ML estimates for materials that may not exist (not calculations):

Task: estimate the ML-r²SCAN result for Y2Au2H2SeS (P4mm).
Answer: electron mass (in the ab plane) 0.35 m_e

Task: estimate the ML-r²SCAN+rVV10 result for Cs2Na5InPbCl12 (I4/mmm).
Answer: electron mass (in the ab plane) 1.12 m_e

Task: estimate the ML-r²SCAN result for MgRuTeO6 (P42nm).
Answer: electron mass (in the ab plane) 6.0 m_e

Q: What does ML-r²SCAN give for LiPbSeF (P4/nmm)?
A: The electron mass (in the ab plane) is 0.234 m_e.

Task: estimate the ML-r²SCAN+rVV10 result for RbLaPo2 (R-3m).
Answer: electron mass (in the ab plane) 0.55 m_e

Q: What does ML-r²SCAN+U+rVV10 give for Sn3MnBr8 (R-3m)?
A: The electron mass (in the ab plane) is 0.37 m_e.

Q: What does ML-r²SCAN+U give for Sr2LuFeO6 (I4/m)?
A: The electron mass (in the ab plane) is 0.96 m_e.

Task: estimate the ML-r²SCAN result for GaScO3 (R3c).
Answer: electron mass (in the ab plane) 0.47 m_e

Task: estimate the ML-r²SCAN+rVV10 result for K5ZnO2Te (P4/mmm).
Answer: electron mass (in the ab plane) 0.83 m_e

Task: estimate the ML-r²SCAN+rVV10 result for RbHoTe2 (R-3m).
Answer: electron mass (in the ab plane) 0.41 m_e

Q: What does ML-r²SCAN+rVV10 give for Rb3SrMg2Cl9 (P-3m1)?
A: The electron mass (in the ab plane) is 0.40 m_e.

Q: What does ML-r²SCAN give for KGeO4 (I41/a)?
A: The electron mass (in the ab plane) is 6.7 m_e.

Q: What does ML-r²SCAN give for K3GdY2O6 (P-3m1)?
A: The electron mass (in the ab plane) is 0.76 m_e.

Q: What does ML-r²SCAN+U give for La2MgVO6 (R-3)?
A: The electron mass (in the ab plane) is 6.2 m_e.

Q: What does ML-r²SCAN give for CaAgSeF (P4/nmm)?
A: The electron mass (in the ab plane) is 0.30 m_e.

Task: estimate the ML-r²SCAN result for RbSr2B2SF9 (P4/nmm).
Answer: electron mass (in the ab plane) 0.77 m_e

Task: estimate the ML-r²SCAN result for ThNbO4 (I41md).
Answer: electron mass (in the ab plane) 2.24 m_e

Q: What does ML-r²SCAN+rVV10 give for Fr2GeBaCl6 (I4/mmm)?
A: The electron mass (in the ab plane) is 0.55 m_e.

Task: estimate the ML-r²SCAN result for ZnIrTaO6 (P42nm).
Answer: electron mass (in the ab plane) 4.2 m_e

Q: What does ML-r²SCAN+rVV10 give for ordered SrS0.5Se0.5 (R3m)?
A: The electron mass (in the ab plane) is 0.50 m_e.

Q: What does ML-r²SCAN give for Ba3MgNp2O9 (P-3m1)?
A: The electron mass (in the ab plane) is 15.0 m_e.

Task: estimate the ML-r²SCAN+rVV10 result for K2Pb2NpO6 (P-3).
Answer: electron mass (in the ab plane) 2.15 m_e

Task: estimate the ML-r²SCAN+U result for SrMgF4 (I4/mcm).
Answer: electron mass (in the ab plane) 0.57 m_e

Q: What does ML-r²SCAN+rVV10 give for CdIn2SnAs4 (I-42m)?
A: The electron mass (in the ab plane) is 0.036 m_e.

Task: estimate the ML-r²SCAN result for Ba3CaSeO6 (R-3c).
Answer: electron mass (in the ab plane) 2.52 m_e

Task: estimate the ML-r²SCAN result for Zn3Al2Cr12Se24 (I-4m2).
Answer: electron mass (in the ab plane) 0.44 m_e

Task: estimate the ML-r²SCAN+rVV10 result for Ba11Si3P9 (R-3).
Answer: electron mass (in the ab plane) 2.88 m_e

Task: estimate the ML-r²SCAN result for CsSrNpO4 (I4mm).
Answer: electron mass (in the ab plane) 2.56 m_e

Task: estimate the ML-r²SCAN result for CaZn7O8 (P3m1).
Answer: electron mass (in the ab plane) 0.248 m_e

Q: What does ML-r²SCAN+rVV10 give for RbNaAl2Cl8 (R-3)?
A: The electron mass (in the ab plane) is 0.43 m_e.

Q: What does ML-r²SCAN+rVV10 give for ordered ZrI1.5Br1.5 (P-62m)?
A: The electron mass (in the ab plane) is 2.74 m_e.

Task: estimate the ML-r²SCAN result for RbSnIO6 (P312).
Answer: electron mass (in the ab plane) 0.53 m_e